Approximate values from a learned model for possibly hypothetical materials (not first-principles results)

## Ca7Bi2S10 (P-1), neutral S-site vacancy, S-rich
ML-r2SCAN meta-GGA results
formation energy: 2.90 eV

## (10-12) CaIrAl9 surface (P6_3/mmc)
ML-r2SCAN meta-GGA results
work function: 3.99 eV

## PdSi in contact with ZnO (0001)
ML-r²SCAN with HSE06 band edges results
remark: this method failed a lab check
Schottky barrier to the conduction band: -0.46 eV

## TiRu in contact with CdS (10-10)
ML-r2SCAN meta-GGA results
interface energy per unit area: 0.51 J/m²

## Mg4Al2Te3Ir3Pd6 (P2/m)
ML-DFT (PBEsol) results
estimated band gap E_g: 0.00 eV

## (010) Ba2Sn surface (Pnma)
an ML model of the study of adsorption in HSE06 (starting from r²SCAN's structures) results
ΔE_ads(CO) at the HSE06 level: -0.78 eV

## Sr23CdNi24O72 (Cm)
ML-r²SCAN+U results
ΔE_f: -1.82 eV/atom

## a-Hf0.64Zr0.29La0.07O1.96
ML-r²SCAN+rVV10 results
remark: a learned potential made the glass
density: 8.09 g cm⁻³